Machine-learning estimates, not calculations

formula	space group	system	method	remark	result
HfZrO$_4$	Pc	C–W complex (C$_{\mathrm{O}}$–W$_{\mathrm{Zr}}$), ordered alloy structure	ML-HSE06	shallow levels aren't counted	acceptor ionization energy (0/-) 4.18 eV
beta-Ga$_2$O$_3$	-	C–Fe complex (C$_{\mathrm{i}}$–Fe$_{\mathrm{i}}$)	estimated HSE06	shallow levels aren't counted	(2+/+) thermodynamic transition level above the valence band edge 2.89 eV
argutite (GeO$_2$)	-	Ge-site Nb paired with a vanadium interstitial	ML-predicted HSE06	shallow levels aren't counted	(4+/3+) thermodynamic transition level above the valence band edge 1.57 eV
zinc-blende ZnSe	-	Cd–Si complex (Cd$_{\mathrm{Zn}}$–Si$_{\mathrm{Zn}}$)	ML-HSE06	shallow levels aren't counted	(2+/0) thermodynamic transition level above the valence band edge 2 eV
4H-SiC	-	B–Pd complex (B$_{\mathrm{C}}$–Pd$_{\mathrm{C}}$)	surrogate HSE06	shallow levels aren't counted	acceptor ionization energy (0/-) 1.75 eV
β-Si$_3$N$_4$	-	Fe–Y complex (Fe$_{\mathrm{Si}}$–Y$_{\mathrm{Si}}$)	estimated HSE06	shallow levels aren't counted	acceptor ionization energy (0/-) 1.09 eV
diamond cubic Si	Fd-3m	interstitial Cu next to interstitial O	ML-HSE06	shallow levels aren't counted	(+/0) thermodynamic transition level above the valence band edge 1.07 eV
bixbyite In$_2$O$_3$	Ia$\bar{3}$	O–Cl complex (O$_{\mathrm{In}}$–Cl$_{\mathrm{i}}$)	ML-predicted HSE06	shallow levels aren't counted	(+/0) thermodynamic transition level above the valence band edge 1.72 eV
sinoite (Si$_2$N$_2$O)	-	Cd–vacancy complex (Cd$_{\mathrm{Si}}$–V$_{\mathrm{N}}$)	ML-predicted HSE06	shallow levels aren't counted	(2-/3-) thermodynamic transition level above the valence band edge 5.66 eV
zincite (ZnO)	-	C–In complex (C$_{\mathrm{O}}$–In$_{\mathrm{Zn}}$)	ML-estimated HSE06	shallow levels aren't counted	(+/0) thermodynamic transition level above the valence band edge 1.28 eV
monoclinic ZrO2	P21/c	F on O's site next to interstitial Cu	surrogate HSE06	shallow levels aren't counted	(3+/2+) thermodynamic transition level above the valence band edge 2.1 eV
wurtzite AlN	P63mc	Br on N's site next to Ge on Al's site	ML-estimated HSE06	shallow levels aren't counted	(+/-) thermodynamic transition level above the valence band edge 4.82 eV